A fitted model's guesses for materials that may not exist.

Task: estimate the ML-DFT (r2SCAN) result for Sr2Mg8ScAu2 (No. 46).
Answer: formation energy -0.26 eV/atom

Q: What does ML-r2SCAN+rVV10 give for Cs2Ag2ThTe4 (No. 12)?
A: The mean electron effective mass is 0.62 m_e.

Task: estimate the ML-r2SCAN+rVV10 with HSE06 band edges result for monolayer Bi2Te3 on TiTe2 (remark: this method failed a lab check).
Answer: electron barrier -0.08 eV

Task: estimate the ML-GW (G0W0@r2SCAN) result for CaSr2MgSi2O8 (P-3m1).
Answer: estimated band gap 7.86 eV

Q: What does ML-r2SCAN with HSE06 band edges give for the Va(Bi) defect in half-Heusler PrPdBi (remark: further charges may be stable; 4f levels left out)?
A: The transition level above valence band (+1/0) is 0.18 eV.

Task: estimate the ML-r2SCAN+rVV10 result for Au(111) deposited on ZnF2(100) (remark: this method failed a lab check).
Answer: work of separation 0.37 J/m²

Q: What does ML-r2SCAN+rVV10 give for non-crystalline 77.3HfO2·17.8La2O3·4.9Y2O3 (remark: a learned potential made the glass)?
A: The formation energy is -3.77 eV/atom.

Q: What does ML-DFT (r2SCAN) give for amorphous Al42Mg39La10Si9 oxide (remark: a learned potential made the glass)?
A: The formation energy is -3.09 eV/atom.